Estimates, from a fitted model

Typical value at room temperature, ML-estimated optical dielectric constant of Li0.89Si2.6P2.42N0.08: 8.4

Eu0.05Ba0.95Mo6S8's room-temperature ML-estimated high-frequency dielectric constant is 16.7.

Assume the ML-estimated high-frequency dielectric constant of PbCr2O4 is 5.9.